Estimated by a model fitted to DFT

Q: What does estimated r2SCAN+rVV10 give for trigonal Sb2Te(0001) covered by orthorhombic TiSi(001)?
A: The work of separation is 1.01 J/m².

Task: estimate the estimated r2SCAN+rVV10 result for trigonal SrMg2Sb2(0001) covered by W(111) [Pm-3n] (remark: this method failed a lab check: work of separation).
Answer: work of separation 2.61 J/m²

Q: What does estimated r2SCAN+rVV10 give for rhombohedral NaRhO2(10-14) covered by cubic Ti2C(100) (remark: this method failed a lab check: work of separation)?
A: The work of separation is 4.13 J/m².

Task: estimate the estimated r2SCAN+rVV10 result for tetragonal Cu2CdGeSe4(001) covered by tetragonal Si3Ge(210) [diamond structure (310)].
Answer: work of separation 0.9 J/m²

Task: estimate the estimated r2SCAN+rVV10 result for Fm-3m NiSi2(111) on P63mc ZnO(10-10) (remark: this method failed a lab check: work of separation).
Answer: work of separation 1.85 J/m²

Q: What does estimated r2SCAN+rVV10 give for Pm-3m HoTl(111) on Ibam SiS2(100) (remark: this method failed a lab check: work of separation)?
A: The work of separation is 1.84 J/m².

Q: What does estimated r2SCAN+rVV10 give for hexagonal Tm(10-10) covered by hexagonal YB2(10-10)?
A: The work of separation is 4.13 J/m².

Q: What does estimated r2SCAN+rVV10 give for Hf(0001) on a SrMoO3(110) substrate (remark: this method has passed no lab check, and failed one on pairs that react)?
A: The work of separation is 3.41 J/m².